Throughout this document, values are a machine-learned model's estimates of what the named functional would produce, not calculations or measurements. Some random noise has been added.

For a single Ru interstitial at the plane of contact between AuSn (relaxed from COD 1510301) and Si(110) (remark: an idealized interface), the segregation energy (best interface site versus semiconductor bulk, negative values favour pile-up) at the estimated r2SCAN level of theory is -1.08 eV.
For reference, the estimated r2SCAN best-site segregation energy for an extra Na atom between lattice sites sitting between the Y (hcp) film and the Si(111) surface (remark: an idealized interface) is -0.3 eV.
Our estimated r2SCAN estimate of the dopant segregation energy (positive if the dopant prefers the semiconductor interior to every interface site) for one Mg atom in place of a host Si atom where amorphous Al2O3 meets Si(001) (remark: an idealized interface; a learned potential made the glass) is -2.6 eV.
For an interstitial Zr atom located at the SiGe(110)/Pt2Si (ThH2 type) boundary (remark: an idealized interface), estimated r2SCAN gives the segregation energy (final minus initial energy as the dopant leaves the semiconductor interior for the best interface site) as about -2.8 eV.
The value we adopt for the estimated r2SCAN dopant segregation energy (positive if the dopant prefers the semiconductor interior to every interface site) of the Cr interstitial sitting between the TiSi2 film and the Ge(001) surface (remark: an idealized interface) is -3.4 eV.
Note on Ga on the Si sublattice at the plane of contact between Nb3Ga2 (relaxed from COD 1523839) and Si(110) (remark: an idealized interface): dopant segregation energy (best interface site relative to the semiconductor interior, negative if the interface is preferred) with estimated r2SCAN is -0.59 eV.
Checked the estimated r2SCAN interface segregation energy for Mo3Ge on Ge(001) with the Sn-on-Ge substitution at the interface (remark: an idealized interface) and got about -0.8 eV.
Next is amorphous La2O3 on Si(001) with the Nb interstitial at the interface (remark: an idealized interface; a learned potential made the glass), where estimated r2SCAN puts the interface segregation energy (lowest-energy interface site minus semiconductor bulk site) at -0.1 eV.
What does estimated r2SCAN give for the bulk-to-interface transfer energy (dopant energy at the best interface site minus that in the semiconductor) of the SrSi/Si(110) heterointerface hosting substitutional Se on the Si site (remark: an idealized interface)? -3.0 eV.
For the bulk-to-interface transfer energy (dopant energy at the best interface site minus that in the semiconductor) of substitutional Be in the interfacial region of TiB2/Si(111) (remark: an idealized interface), estimated r2SCAN yields -1.2 eV.
For an interstitial Nb atom at the interface that Si(111) forms with Sb (remark: an idealized interface), the best-site segregation energy expected from estimated r2SCAN is -0.8 eV.
For a system consisting of the N_Si substitutional defect at the plane of contact between V4As3 and Si(111) (remark: an idealized interface), the estimated r2SCAN bulk-to-interface transfer energy (dopant energy at the best interface site minus that in the semiconductor) is -2.1 eV.
For a system consisting of substitutional S on the Si site at the interface of Si(110) with an overlayer of Ta3Sn (remark: an idealized interface), the estimated r2SCAN solute segregation energy (energy with the dopant at its preferred interface site less that with it in the semiconductor) is -2.4 eV.
With exchange and correlation described by estimated r2SCAN, the interfacial dopant segregation energy for a substitutional S atom at the boundary between SiGe(001) and a film of NiGa (remark: an idealized interface) is -1.52 eV.
Method: estimated r2SCAN; property: best-site segregation energy; structure: a single S interstitial at the interface that Si(001) forms with alpha-FeSi2 (remark: an idealized interface); value: -2.1 eV.
The segregation energy for NbN on Ge(001) with substitutional Bi at the interface (remark: an idealized interface), according to estimated r2SCAN, is about -1.60 eV.
